Compound & Symmetry & System & Theory & Remark & Result \\
\hline
LiAgMgBa3Al2O8 & P2 & - & ML-r2SCAN & - & ΔHf -2.7 eV per atom \\
SrHfO₃/LaScO₃ interface, (001) orientation, at the in-plane lattice constant of SrZrO₃ & - & - & an ML model of a dielectric-dependent hybrid + SOC & this method failed a lab check & VBO (SrHfO₃ relative to LaScO₃) -0.5 eV \\
GePd7 & Fm-3m & - & ML-r2SCAN & - & estimated bandgap 0.0 eV \\
amorphous Hf₀.₄₅H₀.₂₇Si₀.₁₅C₀.₁₃ (density 1.914 g/cm³) & - & - & ML-r2SCAN+rVV10 & a learned potential made the glass & formation energy -0.5 eV per atom \\
amorphous Si58Al38In4 oxide & - & - & ML-r2SCAN with HSE06's shift & a learned potential made the glass; this method failed a lab check & estimated Tauc gap energy ET 5.5 eV \\
monolayer BiOBr on ZrSiTe & - & - & ML-r2SCAN+rVV10 with HSE06 band edges & this method failed a lab check & Schottky barrier height for electrons 0.0 eV \\
VK₁₅Bi₄ & #123 & (115) slab & ML-r2SCAN & - & Ead of O using r²SCAN -1.7 eV \\
HfTa2Ir9 & P4/mmm & - & ML-r2SCAN & - & shear modulus 207 GPa \\